- InAs0.0625P0.9375/GaAs0.5Sb0.5 on GaAs(001): ML-HSE06 + SOC predicted band gap of the second layer 0.86 eV